Approximate values from a learned model (not calculations)

| compound | symmetry | method | remark | result |
|---|---|---|---|---|
| silicon magnesium oxynitride glass (Mg/(Si+Mg) = 0.12, N/(N+O) = 0.19) | - | ML-HSE06 | a learned potential made the glass | predicted gap with tail states 4.83 eV |
| B0.46Bi0.34Y0.2O1.5 glass | - | ML-r2SCAN | a learned potential made the glass | static dielectric constant 15.3 |
| Fr2ZnO2 | I4/mmm | ML-DD-r²SCANH with spin-orbit coupling | - | predicted band gap 4.58 eV |
| hexagonal Ag8La8Sb7Si (10-12) | P6_3/mmc, no. 194 | ML-r2SCAN | - | work function 3.39 eV |